Surrogate-model predictions for real and hypothetical materials:

Calculations on HfMnSi in R3m with ML-r2SCAN meta-GGA yield a plasma frequency ω_p of 1.50 eV.